Output of a DFT surrogate for possibly hypothetical materials.

Rb$_{2}$Co$_{2}$PdO$_{6}$ (No. 12); ML-r²SCAN+SOC; r2SCAN-calculated gap including spin-orbit effects 1.72 eV
Ba$_{4}$Si$_{9}$O$_{27}$ (No. 164); ML-r²SCAN; magnetic moment 0.002 μB per atom
MgBi2TeO6 (C2/c); ML-r²SCAN; Debye characteristic temperature 309 K
Hf$_{2}$NpS$_{4}$ (No. 12); ML-r²SCAN; electronic density of states at the Fermi level N(E$_{F}$) 0.370 per eV per atom